According to ML-r2SCAN with HSE06's shift, amorphous Al75Nb18W7 oxide (remark: a learned potential made the glass; this method failed a lab check) has a predicted Tauc bandgap Eg of 4.31 eV. At the ML-r2SCANh level, K7NaNb8O16F16 (P1) shows an electronic contribution to the dielectric constant of 2.96. At the ML-HSE06 with spin–orbit coupling level, GaSb₁₋ₓPₓ (x = 0.375)/In₀.₀₆₂₅Al₀.₄₃₇₅Ga₀.₅As, strained to GaAs (110) (remark: this method failed a lab check) shows a VBO (GaSb₀.₆₂₅P₀.₃₇₅ − In₀.₀₆₂₅Al₀.₄₃₇₅Ga₀.₅As) of 0.82 eV. According to ML-DFT (r2SCAN), the HfGe/H-terminated diamond(110) interface has an interfacial energy of 0.67 J/m^2. According to an ML model of a dielectric-dependent hybrid with spin–orbit coupling, KₓAg₁₋ₓTaO₃ (x = 0.5)/BaTiO₃, strained to YScO₃ (001) (remark: this method failed a lab check) has a CBO (BaTiO₃ − K₀.₅Ag₀.₅TaO₃) of -0.27 eV. According to ML-DFT (r2SCAN), CuNbO₆W (P-42₁m) has an optical dielectric constant calculated with r2SCAN of 7.82. At the ML-r2SCAN+rVV10, quasi-harmonic to first order level, BeCrEr₃S₇ (P6₃) shows a r2SCAN-calculated average linear thermal expansivity at room temperature of 10.5 ppm/K. At the ML-r2SCANh level, InRbS₂ (R-3m) shows an electronic contribution to the dielectric constant of 4.87. According to ML-DFT (r2SCAN), Si as a dilute alloying solute in A15 W has a heat of solution ΔH_sol from the pure element of 0.19 eV. At the ML-r2SCAN+rVV10 level, the Mo₅Ge₃(110) (I4/mcm)/AlAsO₄(01-12) (P3₁21) interface (remark: this method failed a lab check) shows a work of interfacial separation of 1.84 J/m^2. According to ML-r2SCAN+U, Fe₄GaLa₃O₁₂(110) surface (I-42d) has an ionization energy of 5.24 eV. According to ML-r2SCAN+rVV10 with HSE06 band edges, ZnTe(100) (F-43m) on top of SrCaSi(001) (Pnma), fit 2 has a VBO (ZnTe − SrCaSi) of -0.70 eV. At the ML-r2SCAN+rVV10, quasi-harmonic to first order level, Ag₇Ta (P6₃/mmc) shows a r2SCAN-calculated average linear thermal expansivity at room temperature of 16.5 ppm/K. At the ML-DFT (r2SCAN) level, BaIn₄S₁₃Zn₄ (Pmn2₁) (at T = 300 K) shows a lattice contribution to thermal conductivity in the isotopically pure limit of 1.08 W m-1 K-1. According to ML-DFT (r2SCAN), crystalline Pt₃Hf deposited on a-Al₂O₃ (remark: a learned potential made the glass) has a work of adhesion Wad for rigid separation of 2.54 J/m^2. At the ML-DFT (r2SCAN) level, NbScSi₂ (P2₁/m) shows a predicted E_gap of 0.00 eV.